crystal & space group & case & functional & remark & result \\
\hline
bilayer WGeTeO6 & - & - & ML-r2SCAN+rVV10 & this method failed a lab check & work of separation W$_{sep}$ 0.528 J/m^2 \\
trigonal As$_{2}$Cd$_{2}$Sr & P$\bar{3}$m1, No. 164 & - & ML-r2SCAN and r2SCAN+rVV10 & - & static ε$_{r}$ 19.0 \\
LaOs$_{2}$/InAlAs$_{2}$(110) contact & - & - & ML-DFT (r2SCAN) & - & interfacial energy -0.93 J/m^2 \\
LaSi2 on CdS(000-1) & - & - & ML-r2SCAN with HSE06 band edges & this method failed a lab check & electron Schottky barrier 0.03 eV \\
SiGe2As3 & P-3m1 & - & ML-hybrid DFT (HSE06) & - & predicted electronic band gap 0.80 eV \\
As3P3Pd4 & Pmm2 & - & ML-DFT (r2SCAN) & - & bulk modulus K 126 GPa \\
Sb6As42IrPd7Ru8 & C2/m & (20-1) surface & ML-DFT (r2SCAN) & - & O adsorption energy (r2SCAN) 0.80 eV \\
amorphous Nb65Ti19Te11Sb5 oxide & - & - & ML-r2SCAN+rVV10 & a learned potential made the glass & density 4.45 g/cm^3 \\
amorphous Ge39Ga41S20 & - & - & ML-DFT (r2SCAN) & a learned potential made the glass & ε(0) 18.8 \\
titanite-type AlCaFO$_{4}$Si & - & Li dopant on a Ca site (LiCa), at the chemical potential limit most favorable to the defect & ML-r2SCAN with HSE06 band edges & further charges may be stable & ΔH$_{f}$ (E$_{F}$ = E$_{VBM}$ + E$_{g}$/2) -0.16 eV \\
orthorhombic GeS$_{4}$Sn$_{3}$ & Pmm2, No. 25 & Sn vacancy (V$_\text{Sn}$) diffusion, ion charge: 2, path: the easiest & ML-r2SCAN+rVV10 on a learned potential's paths & - & migration energy 0.89 eV \\
RbLiLa2S4 & Cmcm & - & ML-hybrid DFT (HSE06) & - & predicted electronic band gap 2.85 eV \\
orthorhombic BaCu$_{2}$GeSe$_{4}$ & C222$_{1}$, No. 20 & at a temperature of 300 K & ML-DFT (r2SCAN) & - & phonon thermal conductivity of the isotopically pure crystal 1.06 W m⁻¹ K⁻¹ \\
hexagonal Sc & P6$_{3}$/mmc, No. 194 & dilute solid solution of copper & ML-DFT (r2SCAN) & - & heat of solution with respect to the pure elemental solute 0.23 eV \\
orthorhombic Nb$_{2}$S$_{5}$ & C222, No. 21 & - & ML-r2SCAN+rVV10 & - & predicted electronic band gap 0.14 eV \\
monoclinic I$_{3}$N$_{20}$Sr$_{6}$Zr$_{16}$ & Pm, No. 6 & - & ML-hybrid DFT (HSE06) & - & predicted electronic band gap 0.00 eV \\
Hf4ZnP & P4/mcc & (101) surface & ML-DFT (r2SCAN) & - & WF 3.62 eV \\
monoclinic Lu$_{2}$WO$_{6}$(100)/cubic BaF$_{2}$(110) heterostructure & - & - & ML-r2SCAN+rVV10 with HSE06 band edges & - & VBM of the film relative to the substrate 2.23 eV \\
amorphous germanium-selenium-sulfur (31 at.% Ge, 59 at.% Se and 10 at.% S) & - & - & ML-r2SCAN+rVV10 & a learned potential made the glass & density 3.92 g/cm^3 \\
monoclinic HfO$_{6}$SnTi & P2$_{1}$/c, No. 14 & temperature: 300 & ML-DFT (r2SCAN) & - & direction-averaged phonon thermal conductivity of the isotopically pure crystal at 300 K from the Boltzmann transport equation with r2SCAN 5.6 W m⁻¹ K⁻¹ \\
orthorhombic CRu & Cmcm, No. 63 & (011) surface plane & ML-DFT (r2SCAN) & - & WF 5.06 eV \\
YHfCu2 & Fm-3m & (110) surface & ML-DFT (r2SCAN) & - & WF 3.51 eV \\
monoclinic BeNb$_{18}$Pd$_{2}$Si$_{3}$Zr$_{2}$ & P2/m, No. 10 & - & ML-DFT (r2SCAN) & - & predicted electronic band gap 0.00 eV \\
Mg2FeTaN4 & P2/m & neutral Mg vacancy, Mg-rich & ML-DFT (r2SCAN) & - & E$_{form}$ 4.50 eV \\